Machine-learning estimates, not calculations

We ran ML-estimated r2SCAN+rVV10 on I4/mmm NbGa3(001) on F-43m CdSe(100) (remark: this method failed a lab check: work of separation) and found that its work of separation is 1.63 J/m². When C2/m MgV2O6(001) on P63/mmc GaS(0001) is calculated with ML-estimated r2SCAN+rVV10, the work of separation is 0.22 J/m². We ran ML-estimated r2SCAN+rVV10 on the TiRu (100)/Ni₃S₂ (101̄1) interface and found that its work of separation is 3.54 J/m². When Fm-3m La(100) on Cmcm ScGe2(010) is calculated with ML-estimated r2SCAN+rVV10, the work of separation is 2.98 J/m². When rock salt-structured VN (001) covered by CuAu (101) is calculated with ML-estimated r2SCAN+rVV10 (remark: this method has passed no lab check, and failed one on pairs that react), the work of separation is 1.54 J/m². When the VNi₃ (101)/CoSi (110) interface is calculated with ML-estimated r2SCAN+rVV10, the work of separation is 4.72 J/m². We ran ML-estimated r2SCAN+rVV10 on the YbSi₂ (112̄1)/SrTl (100) interface and found that its work of separation is 1.57 J/m². We ran ML-estimated r2SCAN+rVV10 on the ZnWO₄ (010)/trigonal SiO₂ (101̄1) interface and found that its work of separation is 1.64 J/m². We ran ML-estimated r2SCAN+rVV10 on P21/m ZrTe3(001) on Immm Nb3B4(101) and found that its work of separation is 1.83 J/m². When the AlSb (100)/SrS₂ (001) interface is calculated with ML-estimated r2SCAN+rVV10, the work of separation is 1.99 J/m². When the NiSi (011)/YCuS₂ (100) interface is calculated with ML-estimated r2SCAN+rVV10 (remark: this method failed a lab check: work of separation), the work of separation is 1.04 J/m². We ran ML-estimated r2SCAN+rVV10 on the TiTe₂ (0001)/BaAg₅ (101̄0) interface and found that its work of separation is 1.16 J/m². We ran ML-estimated r2SCAN+rVV10 on the Mo₃Ga (110)/LaPd₃ (100) interface and found that its work of separation is 4.1 J/m². When the Bi (0001)/BeF₂ (101̄0) interface is calculated with ML-estimated r2SCAN+rVV10 (remark: this method failed a lab check: work of separation), the work of separation is 0.32 J/m². When the CaAgP (101̄0)/YVO₄ (100) interface is calculated with ML-estimated r2SCAN+rVV10, the work of separation is 0.81 J/m². We ran ML-estimated r2SCAN+rVV10 on the PbCl₂ (100)/GaO₂H (100) interface and found that its work of separation is 0.43 J/m². When the Ti (0001)/TaMoN (001) interface is calculated with ML-estimated r2SCAN+rVV10, the work of separation is 3.37 J/m². We ran ML-estimated r2SCAN+rVV10 on SiO₂ (001) (α-cristobalite type) covered by Cr (110) (remark: this method failed a lab check: a work of adhesion's change between two substrates) and found that its work of separation is 2.47 J/m². We ran ML-estimated r2SCAN+rVV10 on the Ti₃AlC₂ (0001)/Lu₂WO₆ (001) interface (remark: this method failed a lab check: work of separation) and found that its work of separation is 3.44 J/m². When I4/mmm La2BiO2(101) on Fm-3m ErAs(100) is calculated with ML-estimated r2SCAN+rVV10, the work of separation is 0.95 J/m². We ran ML-estimated r2SCAN+rVV10 on the NbAs (001)/PtTe₂ (0001) interface and found that its work of separation is 2.37 J/m². When Fm-3m ScSe(100) on I4/mmm Y2BiO2(001) is calculated with ML-estimated r2SCAN+rVV10, the work of separation is 1.41 J/m². When the Cr₅B₃ (001)/Cu₂ZnSnS₄ (100) interface is calculated with ML-estimated r2SCAN+rVV10 (remark: this method failed a lab check: work of separation), the work of separation is 3.18 J/m². When the PdCu₃ (110)/Ti₂O (0001) interface is calculated with ML-estimated r2SCAN+rVV10, the work of separation is 4.6 J/m².